The (210) facet of Hg$_5$SeS$_4$ (I$\bar{4}$, #82) was studied in ML-r2SCAN meta-GGA, where its surface energy equals 0.23 J/m².

amorphous Sb7Se93 was studied in ML-HSE06 hybrid DFT (remark: a learned potential made the glass), where its estimated gap without tail states equals 1.97 eV.